{"formula": "PtNb2O6F2", "sg": "P-3", "xc": "ML-hybrid DFT (HSE06)", "ε_inf": 4.23}
{"formula": "BaPb₂S₃O₁₂", "sg": "Cc", "case": "point defect V_O⁰, O-rich", "xc": "ML-DFT (r2SCAN)", "formation enthalpy [eV]": 2.69}
{"formula": "La₂₀Sb₂Te₃Se₁₀N₅", "sg": "P1", "case": "point defect V_N⁰, N-rich", "xc": "ML-DFT (r2SCAN)", "formation enthalpy [eV]": 3.37}
{"formula": "GeTe(100) [Fm3̄m]/Ba₅Ta₄O₁₅(0001) [P3̄m1]", "xc": "ML-r2SCAN+rVV10 with HSE06 band edges", "valence-band edge of GeTe above that of Ba₅Ta₄O₁₅ [eV]": 2.55}